Estimates, from a fitted model

# ML-estimated linear thermal expansion coefficient [10⁻⁶/K]; ML-estimated enthalpy of formation from the elements [eV per atom]
Li₃Mn₂SbO₆, 15.4, -2.1
Dy₃Zr₂HO₈, 8.7, -3.6
CPb₄, 15.0, 0.44
Y5Ga2Sb6, 12.0, -1.0
Mo₀.₉₉W₀.₀₁, 5.1, -0.03
F₂O₆P₂Si, 16.9, -2.7
Tl₂Te₃Rh, 17.6, -0.30
Ba₂Y₂In₂GeS₁₀, 11.5, -1.6
Ba0.66Zn0.34O, 14.3, -2.6
calcium iron hydride, 15.8, -0.57
ErBe₁₃, 8.7, -0.18
HoSnPS₆, 11.8, -0.9
Ag₂Bi₈Te₁₃, 16.5, -0.18
AuPd₂, 12.5, -0.05
Ta₀.₅₄Hf₀.₄₆, 5.8, -0.03
Al₀.₈Sc₀.₂As, 4.4, -0.70
Y₄Pt₃O₁₂, 7.8, -2.5
Na₈Gd₄Ta₂Te₂O₂₁, 14.7, -2.6